Machine-learning estimates, not calculations

Task: estimate the ML-predicted r²SCAN+rVV10 result for Pnma SnSe(100) on R-3m RbTbSe2(10-14).
Answer: work of separation 0.5 J m⁻²

Q: What does ML-predicted r²SCAN+rVV10 give for tetragonal Nb₃Si₂ (100)/cubic CoGa (110)?
A: The work of separation is 3.35 J m⁻².

Q: What does ML-predicted r²SCAN+rVV10 give for Fd-3m Bi2Ru2O7(111) on P-3m1 Ag2F(01-11)?
A: The work of separation is 1.33 J m⁻².

Task: estimate the ML-predicted r²SCAN+rVV10 result for pyrite-type PdSb₂ (111)/hexagonal Na₃Sb (0001) (remark: this method failed a lab check: work of separation).
Answer: work of separation 1.04 J m⁻²

Task: estimate the ML-predicted r²SCAN+rVV10 result for hexagonal LiPd (10-11)/cubic KBr (100) (remark: this method failed a lab check: work of separation).
Answer: work of separation 0.56 J m⁻²

Q: What does ML-predicted r²SCAN+rVV10 give for orthorhombic ZrGe₂ (010)/face-centered cubic Rh (110)?
A: The work of separation is 4.81 J m⁻².

Task: estimate the ML-predicted r²SCAN+rVV10 result for tetragonal InGaSb₂ (100) [zincblende (110)]/cubic Ge (110).
Answer: work of separation 1.29 J m⁻²

Task: estimate the ML-predicted r²SCAN+rVV10 result for face-centered cubic Au (110)/cubic AlAs (100) (remark: this method failed a lab check: work of separation).
Answer: work of separation 1.96 J m⁻²

Q: What does ML-predicted r²SCAN+rVV10 give for hexagonal WS₂ (0001)/palmierite-type Ba₃P₂O₈ (0001)?
A: The work of separation is 0.33 J m⁻².

Task: estimate the ML-predicted r²SCAN+rVV10 result for monoclinic TaAs₂ (20-1)/M-GdNbO₄ (110) (remark: this method failed a lab check: work of separation).
Answer: work of separation 0.63 J m⁻²

Q: What does ML-predicted r²SCAN+rVV10 give for the Y (0001)/anti-CdI2-structured Ta₂C (0001) interface (remark: this method has passed no lab check, and failed one on pairs that react)?
A: The work of separation is 3.38 J m⁻².

Task: estimate the ML-predicted r²SCAN+rVV10 result for the Pd (001)/Mg-terminated cubic perovskite-structured KMgF₃ (001) interface (remark: this method failed a lab check: a work of adhesion's change between two substrates).
Answer: work of separation 0.61 J m⁻²

Task: estimate the ML-predicted r²SCAN+rVV10 result for hexagonal PtSn (10-10)/cubic SrPd₂ (100).
Answer: work of separation 2.26 J m⁻²

Q: What does ML-predicted r²SCAN+rVV10 give for hexagonal Ru₂B₃ (10-10)/rhombohedral GeTe (11-20) (remark: this method failed a lab check: work of separation)?
A: The work of separation is 1.71 J m⁻².

Task: estimate the ML-predicted r²SCAN+rVV10 result for cubic V₃Sn (100)/γ-Sr₂GeSe₄ (010) (remark: this method failed a lab check: work of separation).
Answer: work of separation 1.6 J m⁻²

Q: What does ML-predicted r²SCAN+rVV10 give for tetragonal Ta₂Ni (110)/hexagonal KSnAs (10-10) (remark: this method failed a lab check: work of separation)?
A: The work of separation is 2.54 J m⁻².